- BaLa$_6$Sb$_2$F$_6$ (Cmce, No. 64): ML-r2SCAN+rVV10 plasma frequency ω$_p$ 1.7 eV